A fitted model's guesses (not calculations)

formula; functional; unrelaxed work of separation [J/m²]
ML α-In2Se3 (octahedral In down) on a TaS2 electrode; ML-r²SCAN+rVV10; 0.26
ML α-In2Se3 (octahedral In down) on an Au (100) electrode; ML-r²SCAN+rVV10; 0.85
ML GaTe on an As (0001) electrode; ML-r²SCAN+rVV10; 0.21
ML InSe on a NbC (100) electrode; ML-r²SCAN+rVV10; 0.53
ML PdSe2 on a CoSi2 (110) electrode; ML-r²SCAN+rVV10; 2.53
ML HfSe2 on a Ti (11-20) electrode; ML-r²SCAN+rVV10; 2.80
ML BiOBr on a Fe (110) electrode; ML-r²SCAN+rVV10; 0.62
ML WS2 on a NbS2 electrode; ML-r²SCAN+rVV10; 0.32
monolayer h-BN on Ta(110); ML-r²SCAN+rVV10; 0.32
ML phosphorene on a Ta2Se electrode; ML-r²SCAN+rVV10; 0.35
ML BiOCl on a ZrSiTe electrode; ML-r²SCAN+rVV10; 0.20
ML HfSe2 on a TiN (100) electrode; ML-r²SCAN+rVV10; 0.90
monolayer ZrS2 on Co(10-10); ML-r²SCAN+rVV10; 1.79
ML GaSe on a NiAl (110) electrode; ML-r²SCAN+rVV10; 0.32
monolayer TiS3 on Ni(100); ML-r²SCAN+rVV10; 3.44
ML ZrSe3 on a Sc (10-10) electrode; ML-r²SCAN+rVV10; 5.63
ML WSSe (S side down) on a Ru (11-20) electrode; ML-r²SCAN+rVV10; 1.80
ML PtTe2 on a ZrN (100) electrode; ML-r²SCAN+rVV10; 1.38
ML h-BN on a Sb (0001) electrode; ML-r²SCAN+rVV10; 0.23
monolayer GaS on NiSi2(110); ML-r²SCAN+rVV10; 0.31
ML MoSe2 on a RuAl (110) electrode; ML-r²SCAN+rVV10; 1.36
ML InSe on a TaSe2 electrode; ML-r²SCAN+rVV10; 0.24
ML α-In2Se3 (tetrahedral In down) on an Au (100) electrode; ML-r²SCAN+rVV10; 0.57
monolayer GeSe on NiSi2(110); ML-r²SCAN+rVV10; 0.72
ML WSSe (S side down) on a Cu (100) electrode; ML-r²SCAN+rVV10; 0.96
ML TiS3 on a Cu (111) electrode; ML-r²SCAN+rVV10; 1.35
monolayer ZrS3 on Sb(01-12); ML-r²SCAN+rVV10; 0.34
monolayer α-In2Se3 (octahedral In down) on IrO2(110); ML-r²SCAN+rVV10; 0.96
monolayer α-In2Se3 (tetrahedral In down) on NiAl(110); ML-r²SCAN+rVV10; 0.34
ML GeSe on a Ti2CCl2 electrode; ML-r²SCAN+rVV10; 0.27
ML PtSe2 on a TiN (100) electrode; ML-r²SCAN+rVV10; 1.02